Output of a DFT surrogate for known or invented materials:

crystal; symmetry; functional; result
VNiFrF6; P-42m; ML-r2SCAN+U; predicted volume deformation potential of the band gap aV 0.44 eV
Ni3Cu3Ga5Sc4Mg7; Cm; ML-r²SCAN; C44 55.1 GPa
Ni20Ca3Ge6; Fm-3m; ML-r²SCAN; ħω_p (intraband, unscreened) 2.41 eV
W5PtZn3Ta6; Amm2; ML-r²SCAN; real dielectric function ε1(633 nm) 2.8